Machine-learning estimates, not calculations

* rhombohedral LaCuO2(01-12) with an orthorhombic Ag3Sn(001) overlayer: ML-r2SCAN+rVV10 (remark: this method failed a lab check: work of separation) work of separation 0.8 J/m^2
* cubic Nb3Ge(111) with a CsCl-type VTc(111) overlayer: ML-r2SCAN+rVV10 work of separation 5.8 J/m^2
* trigonal TiSe2(0001) with a hexagonal Mg(10-11) overlayer: ML-r2SCAN+rVV10 work of separation 1.2 J/m^2
* interface between Sn(100) and TiAl-terminated antiperovskite-type Ti3AlN(001): ML-r2SCAN+rVV10 (remark: this method has passed no lab check, and failed one on pairs that react) work of separation 2.2 J/m^2
* cubic In2O3(100) with a TiSi2(010) [Cmcm] overlayer: ML-r2SCAN+rVV10 (remark: this method failed a lab check: work of separation) work of separation 2.5 J/m^2
* Al3Sc(111) on B-ended AlB2(0001) (aluminium diboride structure): ML-r2SCAN+rVV10 (remark: this method has passed no lab check, and failed one on pairs that react) work of separation 3 J/m^2
* cubic ZnAl2O4(100) with a tetragonal Zr3Te(100) overlayer: ML-r2SCAN+rVV10 (remark: this method failed a lab check: work of separation) work of separation 3.2 J/m^2
* ζ-Fe2N-type W2C(111) with a cubic ScS(100) overlayer: ML-r2SCAN+rVV10 work of separation 2.5 J/m^2
* hexagonal Ti2GaC(0001) with a cubic ScPt3(100) overlayer: ML-r2SCAN+rVV10 work of separation 5.6 J/m^2
* Ibam Ti6Ge5(110) on Pm-3m YAg(110): ML-r2SCAN+rVV10 work of separation 2.5 J/m^2
* interface between Nb(110) and TiSi2(111) (C49 type): ML-r2SCAN+rVV10 (remark: this method has passed no lab check, and failed one on pairs that react) work of separation 3.7 J/m^2
* body-centered cubic Li(100) with a cubic Ta3Al2C(110) overlayer: ML-r2SCAN+rVV10 work of separation 2.2 J/m^2
* chalcopyrite AgGaTe2(110) with a hexagonal Sm(0001) overlayer: ML-r2SCAN+rVV10 (remark: this method failed a lab check: work of separation) work of separation 1.8 J/m^2
* cubic LaPd3(100) with a Cu3Au-type VIr3(110) overlayer: ML-r2SCAN+rVV10 work of separation 4.3 J/m^2
* P63/mcm Zr5Al3C(0001) on P-6m2 WN(10-10): ML-r2SCAN+rVV10 work of separation 2.8 J/m^2
* tetragonal TmOI(001) with a cubic SiGe(110) overlayer: ML-r2SCAN+rVV10 work of separation 0.3 J/m^2
* tetragonal Sr2TiO4(001) with a monoclinic Bi2O3(10-1) overlayer: ML-r2SCAN+rVV10 work of separation 0.6 J/m^2
* β-Ta2N(10-10) with a hexagonal TaSi2(0001) overlayer: ML-r2SCAN+rVV10 work of separation 4.2 J/m^2
* Al(111) on NiGe(111) (MnP structure): ML-r2SCAN+rVV10 (remark: this method has passed no lab check, and failed one on pairs that react) work of separation 2.1 J/m^2
* interface between Y(0001) and Hf-terminated orthorhombic perovskite-type SrHfO3(101): ML-r2SCAN+rVV10 (remark: this method failed a lab check: a work of adhesion's change between two substrates) work of separation 1.8 J/m^2
* monoclinic Ga4GeO8(20-1) with a cubic TiC(100) overlayer: ML-r2SCAN+rVV10 (remark: this method failed a lab check: work of separation) work of separation 0.6 J/m^2
* Sc(0001) on SnO2(101) (rutile structure): ML-r2SCAN+rVV10 (remark: this method failed a lab check: a work of adhesion's change between two substrates) work of separation 6.8 J/m^2
* Cmcm NiB(010) on Fm-3m Al(111): ML-r2SCAN+rVV10 work of separation 2.5 J/m^2
* tetragonal SnO2(100) with a tetragonal TaMoN(001) overlayer: ML-r2SCAN+rVV10 (remark: this method failed a lab check: work of separation) work of separation 2.2 J/m^2
* cubic ZnTe(100) with a cubic ScSe(100) overlayer: ML-r2SCAN+rVV10 (remark: this method failed a lab check: work of separation) work of separation 0.5 J/m^2
* tetragonal BaTiO3(110) with a rhombohedral CuInO2(11-20) overlayer: ML-r2SCAN+rVV10 work of separation 1.5 J/m^2
* cubic SiGe(110) with a cubic SrCl2(110) overlayer: ML-r2SCAN+rVV10 work of separation 0.4 J/m^2
* B3 AlSb(110) with a rhombohedral AgScO2(01-12) overlayer: ML-r2SCAN+rVV10 work of separation 0.6 J/m^2
* Fm-3m Co2MnGa(110) on Pnma La2TiO5(001): ML-r2SCAN+rVV10 (remark: this method failed a lab check: work of separation) work of separation 1.9 J/m^2
* cubic RbI(110) with a layered LiNbO2(0001) overlayer: ML-r2SCAN+rVV10 work of separation 0.4 J/m^2
* tetragonal Ti5Te4(110) with a cubic VN(100) overlayer: ML-r2SCAN+rVV10 work of separation 1.1 J/m^2
* rhombohedral Pt3Te4(0001) with a face-centered cubic Pb(111) overlayer: ML-r2SCAN+rVV10 work of separation 0.7 J/m^2